{"compound": "YMg16CrNi8O34", "space_group": "P1", "method": "ML-r2SCAN+U", "energy offset ΔE to the next same-spin valence band [eV]": 0.07}
{"compound": "Na2HOsPdClO6", "space_group": "P63mc", "method": "ML-r2SCAN meta-GGA", "energy offset ΔE to the next same-spin valence band [eV]": 0.00}
{"compound": "Sr3Sn2VO9", "space_group": "C2/m", "method": "ML-r2SCAN+U", "energy offset ΔE to the next same-spin valence band [eV]": 1.02}
{"compound": "Al2MnCaO6", "space_group": "No. 12", "method": "ML-r2SCAN+U", "energy offset ΔE to the next same-spin valence band [eV]": 0.08}
{"compound": "CeNbV2O6", "space_group": "P1", "method": "ML-r2SCAN+U", "energy offset ΔE to the next same-spin valence band [eV]": 0.17}
{"compound": "GaVO3", "space_group": "P63cm", "method": "ML-r2SCAN+U", "energy offset ΔE to the next same-spin valence band [eV]": 0.00}
{"compound": "VKCs2Cl6", "space_group": "No. 6", "method": "ML-r2SCAN+U", "energy offset ΔE to the next same-spin valence band [eV]": 0.01}
{"compound": "Fe2Ni6O7", "space_group": "No. 2", "method": "ML-r2SCAN+U", "energy offset ΔE to the next same-spin valence band [eV]": 0.05}
{"compound": "VTiLaO6", "space_group": "No. 8", "method": "ML-r2SCAN meta-GGA", "energy offset ΔE to the next same-spin valence band [eV]": 0.07}
{"compound": "UPCl10", "space_group": "P-1", "method": "ML-r2SCAN+rVV10", "energy offset ΔE to the next same-spin valence band [eV]": 0.28}
{"compound": "SrGdFe2O5", "space_group": "Pmn21", "method": "ML-r2SCAN+U", "energy offset ΔE to the next same-spin valence band [eV]": 0.00}
{"compound": "As2CuUS5", "space_group": "No. 36", "method": "ML-r2SCAN meta-GGA", "energy offset ΔE to the next same-spin valence band [eV]": 0.03}
{"compound": "Ni5(MoO4)4", "space_group": "P-1", "method": "ML-r2SCAN+U", "energy offset ΔE to the next same-spin valence band [eV]": 0.03}
{"compound": "Cu6IO8Br", "space_group": "Fm-3m", "method": "ML-r2SCAN meta-GGA", "energy offset ΔE to the next same-spin valence band [eV]": 0.00}
{"compound": "CoAl2Mg3Ba2F19", "space_group": "No. 1", "method": "ML-r2SCAN+U", "energy offset ΔE to the next same-spin valence band [eV]": 0.02}
{"compound": "CoTlAsO4", "space_group": "No. 148", "method": "ML-r2SCAN+U", "energy offset ΔE to the next same-spin valence band [eV]": 0.01}